formula  space group  system  theory  remark  ε(+1/0) − E_v [eV]
scandium orthoaluminate  Pnma, orthorhombic  Zr-for-Sc substitution  ML-HSE  further charges may be stable  5.72
ZrAuIn  F-43m, cubic  In-site vacancy  ML-r2SCAN with HSE06 band edges  further charges may be stable  0.35